Machine-learning estimates, not calculations

formula	theory	remark	ideal work of separation (W_sep) [J/m²]
In(101) (I4/mmm) deposited on W(110) (Pm-3n)	ML-estimated r2SCAN+rVV10	-	3.2
Ni2In3(0001) (P-3m1) deposited on CeO2(111) (Fm-3m)	ML-estimated r2SCAN+rVV10	this method failed a lab check: work of separation	0.9
Fe3Si(100) (Fm-3m) deposited on Si(111) (Fd-3m)	ML-estimated r2SCAN+rVV10	this method failed a lab check: work of separation	3.4
Ccce AuSn4(001) on Cmcm CrB(111)	ML-estimated r2SCAN+rVV10	-	1.6
Mo2N(101) (I4_1/amd) deposited on Co2Si(001) (Pnma)	ML-estimated r2SCAN+rVV10	-	4.6
KCl(110) (Fm-3m) deposited on HfS2(0001) (P-3m1)	ML-estimated r2SCAN+rVV10	-	0.2
P42/mnm Ti2N(111) on Fm-3m Rb2O(110)	ML-estimated r2SCAN+rVV10	this method failed a lab check: work of separation	1.4
Pm-3n Nb3Sn(100) on P42/n Nb3Si(100)	ML-estimated r2SCAN+rVV10	-	4.8
V3Si(111) (Pm-3n) deposited on NbGe2(0001) (P6_222)	ML-estimated r2SCAN+rVV10	-	3.9
PdGe(111) (Pnma) deposited on SrCN2(11-20) (R-3m)	ML-estimated r2SCAN+rVV10	this method failed a lab check: work of separation	0.9
Pm(0001) (P6_3/mmc) deposited on BaS(100) (Fm-3m)	ML-estimated r2SCAN+rVV10	this method failed a lab check: work of separation	0.9
Fdd2 Au2O3(010) on Fm-3m K2Se(111)	ML-estimated r2SCAN+rVV10	-	1